A fitted model's guesses for materials that may not exist (not calculations).

[ML-HSE] AgHfO(AsO4) [C2/c]: high-frequency relative permittivity = 3.51